| Formula | Space group | Case | Method | Remark | Result |
|---|---|---|---|---|---|
| strontium bismuth tantalate (100) [Cmc21]/digallium pentatelluride (100) [I4/m] heterojunction | - | - | ML-r2SCAN+rVV10 with HSE06 band edges | - | valence offset (film less substrate) -2.48 eV |
| SrY2O4 | Cmcm | - | ML-PBEsol | - | bulk modulus 125 GPa |
| zirconium nitride (100) [Fm-3m]/KNdTe2(10-14) [R-3m] | - | - | ML-r2SCAN+rVV10 with HSE06 band edges | this method failed a lab check; 4f levels left out | electron barrier 0.11 eV |
| BaMgAl4Ga4Fe3 | P2/m | (110) surface | ML-r2SCAN | - | work function 3.53 eV |